Rough figures, taken from calculations and perturbed at random.

Evaluating the VBM of HfO₂ relative to HfZrO₄ for a HfO₂(010) (Pbca)/triclinic HfZrO₄(001) [baddeleyite (001)] stack with approximate r2SCAN+rVV10 with HSE06 band edges gives about -0.66 eV.
The short answer is that the approximate r2SCAN meta-GGA grain-boundary segregation free energy ΔG_seg for Al with Ag in solid solution (450 K) is -0.23 eV.
Question: For the AlSb/In₀.₈₇₅Ga₀.₁₂₅As₀.₇₅Sb₀.₂₅ interface (substrate: GaSb(110)), what is the VBM of AlSb relative to In₀.₈₇₅Ga₀.₁₂₅As₀.₇₅Sb₀.₂₅ in approximate HSE06+SOC? Answer: -0.04 eV.
Note that the approximate r2SCAN meta-GGA E_m (3D, upper bound) for Co migration by the interstitial mechanism in GaN (P63mc, wurtzite, charge +1, unpaired electrons: 2) is about 1.9 eV.
For a nearest-neighbor O_As–Si_Al pair in zinc-blende aluminum arsenide, the association energy (neutral pair from neutral constituents, positive if bound) at the approximate HSE06 hybrid DFT level of theory is 1.57 eV.
Entry for Sn on In's site next to interstitial F in InGaZnO4 (P2/m, an ordered alloy) (remark: Sn_In–F_i(0) is lower with its parts further apart; Sn_In–F_i can rearrange into a lower defect; F_i can rearrange into a lower defect): approximate r2SCAN meta-GGA association energy ((Sn_In–Fᵢ)⁰ formed from Sn_In⁺ + Fᵢ⁻, positive if bound) = 0.61 eV.
